Machine-learning estimates, not calculations

Crystal, Symmetry, System, Method, Remark, Result
anatase TiO2, I41/amd, "extra, interstitial Na atom beside S in place of one O atom", estimated HSE06, shallow levels aren't counted, +7/+5 thermodynamic level (from VBM) 1.69 eV
h-BN, -, Li_i defect and the Li_i defect side by side, ML-HSE06, -, binding energy (positive if they attract) (between neutral defects) 2.64 eV
silicon, -, nearest-neighbor pair of a Ni interstitial and Ag substituting for Si, ML-predicted HSE06, shallow levels aren't counted, ε(+1/0) referenced to the valence band edge 0.2 eV
YF3, Pnma, "interstitial Ge diffusion, orthorhombic, charge +4", ML-predicted HSE06, -, migration enthalpy 1.95 eV
SiC, P63mc, "+1 state of vacancy-assisted I on Si sites (with V_Si), 4H", ML-r2SCAN, -, rate-limiting migration barrier 5.78 eV
w-AlN, -, Y_Al-C_i complex, ML-estimated HSE06, -, energy gain upon Y_Al(0) + C_i(+1) → Y_Al–C_i(+1) 0.48 eV
CaF2, -, "interstitially diffusing B in charge state +1, fluorite-type", ML-predicted HSE06, -, migration barrier 0.94 eV
quartz-type GeO2, -, Si-on-Ge substitution next to one Cd atom in place of a host Ge atom, ML-HSE06, -, reaction energy gain for Cd_Ge(-2) + Si_Ge(0) → Cd_Ge–Si_Ge(-2) 0.22 eV